Read every value below as a machine-learned estimate of what the stated method would give, not as a calculation or measurement. Some random noise has been added.

For one H atom in an interstitial position at the buried interface of Yb-covered Ge(111) (remark: an idealized interface), we find the estimated r2SCAN dopant segregation energy to be -1.8 eV.
For a system consisting of an interstitial Nb atom in the interfacial region of VSi2 (CrSi2 type)/SiGe(001) (remark: an idealized interface), the estimated r2SCAN segregation energy (best interface site versus semiconductor bulk, negative values favour pile-up) is -2.60 eV.
If estimated r2SCAN is used for one Sb atom in place of a host Si atom located at the Si(001)/amorphous Al0.6Ti0.4O1.7 boundary (remark: an idealized interface; a learned potential made the glass), the resulting best-site segregation energy (interface minus semiconductor interior) is -0.40 eV.
Note on an interface between YRh and Si(001) containing substitutional As (remark: an idealized interface): dopant segregation energy with estimated r2SCAN is about -0.8 eV.
Density functional theory with estimated r2SCAN puts the bulk-to-interface transfer energy (dopant energy at the best interface site minus that in the semiconductor) for the B interstitial located at the Si(001)/Mo3Ge boundary (remark: an idealized interface) at about -4.1 eV.
The entry for the CaPb3/Si(001) heterointerface hosting the Ga-on-Si substitution (remark: an idealized interface) records the estimated r2SCAN interface segregation energy (lowest-energy interface site minus semiconductor bulk site) as -0.64 eV.
Density functional theory with estimated r2SCAN puts the best-site segregation energy (interface minus semiconductor interior) for the YGe (CrB type)/Si(111) interface with a single Sn atom replacing Si (remark: an idealized interface) at -0.5 eV.
For a system consisting of one Au atom in an interstitial position sitting between the ScAl3 (Cu3Au type) film and the SiGe(001) surface (remark: an idealized interface), the estimated r2SCAN segregation energy (dopant energy at the best interface site minus that inside the semiconductor) is -2.9 eV.
Property: best-site segregation energy; system: the B interstitial at the junction of Hf5Si3 and SiGe(110) (remark: an idealized interface); estimated r2SCAN value: -3.9 eV.
This section concerns a substitutional P atom at the junction of Hf5Ge3 and Si(111) (remark: an idealized interface), whose interface segregation energy in estimated r2SCAN is -1.54 eV.
The estimated r2SCAN functional places the interfacial segregation energy for interstitial Ti at the interface of HfNi2Si2 on Si(001) (remark: an idealized interface) at about -2.4 eV.
Method: estimated r2SCAN; property: segregation energy per atom (most stable interface position minus a position inside the semiconductor); structure: substitutional Sn at the junction of HfZn2 and Si(001) (remark: an idealized interface); value: about -0.5 eV.
The estimated r2SCAN data give the segregation energy (energy change on moving the dopant from inside the semiconductor to its most stable interface site) for the B interstitial at the plane of contact between Sn and SiGe(001) (remark: an idealized interface) as about -1.8 eV.
In the estimated r2SCAN description of Se at a site normally held by Si at the interface between LaCu2 (relaxed from COD 1524225) and Si(001) (remark: an idealized interface), the best-site segregation energy (interface minus semiconductor interior) is -3.3 eV.
Here the segregation energy per dopant atom for substitutional Se on the Si site located at the Si(001)/NiGe boundary (remark: an idealized interface) is given by estimated r2SCAN as about -1.8 eV.
Turning to the NbGe2 (CrSi2 type)/Si(001) interface with the B-on-Si substitution (remark: an idealized interface), the estimated r2SCAN dopant segregation energy (positive if the dopant prefers the semiconductor interior to every interface site) amounts to -0.48 eV.
Property: best-site segregation energy (interface minus semiconductor interior); system: an interstitial Mo atom at the boundary between Si(111) and a film of La (remark: an idealized interface); estimated r2SCAN value: -2.56 eV.
The table lists the estimated r2SCAN segregation energy (negative when the best interface site is more stable than a site inside the semiconductor) for the F_i defect at the Ir/Si(111) interface (remark: an idealized interface) as -1.0 eV.
